Learned estimates of DFT results for known or invented materials (not first-principles results).

crystal & symmetry & system & functional & remark & result \\
\hline
SrTiO$_3$/SrGeO$_3$ heterojunction, strained to KTaO$_3$ (001) & - & - & an ML model of a dielectric-dependent hybrid+SOC & this method failed a lab check & valence band discontinuity ΔE$_v$ (positive if higher in SrTiO$_3$) 0.07 eV \\
Hf$_5$Si$_3$/InGaP$_2$ (110) & - & - & ML-r2SCAN with HSE06 band edges & this method failed a lab check & electron injection barrier 0.77 eV \\
β-In$_{0.5}$Al$_{0.5}$GaO$_3$/β-Al$_{1.5}$In$_{0.25}$Ga$_{0.25}$O$_3$ heterojunction, strained to β-Al$_{0.75}$In$_{0.25}$GaO$_3$ (001) & - & - & an ML model of a dielectric-dependent hybrid+SOC & this method failed a lab check & conduction band discontinuity ΔE$_c$ (positive if higher in β-Al$_{1.5}$In$_{0.25}$Ga$_{0.25}$O$_3$) 0.91 eV \\
crystalline Ni$_3$Al/amorphous Al$_2$O$_3$ & - & - & ML-DFT-r2SCAN & a learned potential made the glass & W$_{sep}$ (unrelaxed) 1.51 J/m^2 \\
amorphous Ta$_{0.6}$B$_{0.4}$O$_{2.1}$/Ge interface & - & - & ML-r2SCAN with hybrid band edges & a learned potential made the glass; this method failed a lab check & conduction band discontinuity ΔE$_c$ (positive if higher in Ta$_{0.6}$B$_{0.4}$O$_{2.1}$) 1.84 eV \\
B$_4$Mn$_2$O$_{12}$RbTl & Pc & - & ML-r2SCAN+U & - & predicted band-gap energy 1.54 eV \\
ordered SrSe$_{0.2}$S$_{0.8}$ & I4/mmm & Li dopant on a Sr site (LiSr) & ML-DFT-HSE06 & further charges may be stable & (0/1−) acceptor level above the valence band 0.46 eV \\
CaLuMoO$_6$Zr & P-1 & - & ML-r2SCAN+U & - & shear modulus 81 GPa \\
IrO$_{12}$Sb$_6$ & R-3 & Ce dopant on an Ir site (CeIr) & an ML model of the study of a defect (r2SCAN, against HSE06's band edges) & further charges may be stable & defect formation energy (DFE) with E$_F$ at the center of the band gap, under defect-favoring growth conditions 1.49 eV \\
crystalline HfNb/amorphous ZrO$_2$ & - & - & ML-DFT-r2SCAN & a learned potential made the glass & W$_{sep}$ (unrelaxed) 4.11 J/m^2 \\
Ca$_2$CsKLa$_2$Te$_6$ & C2/c & - & ML-r2SCAN+rVV10 & - & shear modulus 17.7 GPa \\
face-centered cubic palladium & - & single hafnium impurity atom & ML-DFT-r2SCAN & - & solution enthalpy referenced to the pure solute element -3.78 eV \\
Pd$_2$Sn$_3$Sr$_3$ & P-62m & - & ML-DFT-r2SCAN & - & shear modulus 20.9 GPa \\
CuMnTe$_3$Y & Cmcm & - & ML-r2SCAN+rVV10 & - & predicted band-gap energy 0.64 eV \\
(1 0 0)-oriented As$_{32}$Mg$_{15}$Si$_{16}$Zn surface & P-4 & - & ML-DFT-r2SCAN & - & specific surface energy 0.88 J/m^2 \\
CsLiMgTe$_2$ & Pbam & - & ML-DFT-r2SCAN & - & ε$_∞$ (r2SCAN) 4.43 \\